{"formula": "a-HfO2-SrO-La2O3 (molar ratio 88.1:8.3:3.6)", "xc": "ML-r²SCAN+rVV10", "remark": "a learned potential made the glass", "formation energy [eV/atom]": -3.7}
{"formula": "BaSnSb2S6", "sg": "P21/c", "xc": "ML-r²SCAN and r²SCAN+rVV10", "high-frequency dielectric constant": 7.6}
{"formula": "Ca3Zn4B2TeO12", "sg": "P6_3", "xc": "ML-HSE06, on the structure from r²SCANh", "high-frequency dielectric constant (HSE06)": 3.3}
{"formula": "Ca3SrZn12", "sg": "P4/mmm", "xc": "ML-r2SCAN", "ωp [eV]": 5.7}